Estimated by a model fitted to DFT

Calculations on the Fe_i-O_i complex in diamond-cubic Ge in Fd-3m with surrogate HSE06 yield a binding energy (positive if they attract) (Fe_i(0) + O_i(0) → Fe_i–O_i(0)) of 0.4 eV. With estimated HSE06, we obtain for P occupying one In site directly beside one B atom in place of a host In atom in cubic InP in F-43m a binding energy (positive if they attract) (B_In(0) + P_In(0) → B_In–P_In(0)) of 0.22 eV. Calculations on C on P's site next to In on Ga's site in cubic GaP with ML-predicted HSE06 yield a binding energy of the pair in charge state -1 of 0.09 eV. Calculations on substitutional Te on the O site directly beside substitutional Re on the Hf site in polar orthorhombic HfO2 with ML-HSE06 yield a stabilization energy of the pair in Re_Hf(+1) + Te_O(0) → Re_Hf–Te_O(+1) of 0.9 eV. With estimated HSE06, we obtain for the nearest-neighbour configuration of the Na_Hf substitutional defect and one Zn atom in place of a host Zr atom in HfZrO4 in Pc (an ordered alloy) a pair binding energy at total charge -5 of -0.67 eV. Calculations on a Mo_Hf substitution paired with a Sr_Si substitution in HfSiO4 in I41/amd with ML-predicted HSE06 yield a stabilization energy of the pair in Mo_Hf(+2) + Sr_Si(-1) → Mo_Hf–Sr_Si(+1) of 1.51 eV. With estimated HSE06, we obtain for a nearest-neighbor pair of a K atom at an interstitial site and Te in place of one O atom in wurtzite BeO in P63mc a binding energy (positive if they attract) (Te_O(-2) + K_i(-1) → Te_O–K_i(-3)) of 0.68 eV. With ML-HSE06, we obtain for calcium replacing an aluminum atom paired with a tungsten atom occupying a lanthanum site in rhombohedral LaAlO3 in R-3c a binding energy of the pair in charge state +1 of 0.75 eV. Calculations on the Sn_Y substitutional defect directly beside substitutional P on the O site in bixbyite Y2O3 with ML-predicted HSE06 yield a binding energy of the complex formed via P_O(+5) + Sn_Y(+1) → P_O–Sn_Y(+6) of -0.26 eV. With ML-estimated HSE06, we obtain for Na at a site normally held by Al and the Cl_As substitutional defect on neighbouring sites in zinc-blende AlAs in F-43m a charge-conserving binding energy for Cl_As(0) + Na_Al(-2) → Cl_As–Na_Al(-2) of 1.13 eV. With ML-HSE06, we obtain for a vacant N site adjacent to one As atom in place of a host N atom in wurtzite AlN in P63mc a complex binding energy, As_N(0) + v_N(-1) → As_N–v_N(-1) of 1.26 eV. With ML-HSE06, we obtain for a F atom at an interstitial site paired with a Ni_i interstitial in 4H-SiC a binding energy, neutral complex from neutral partners of 2.12 eV.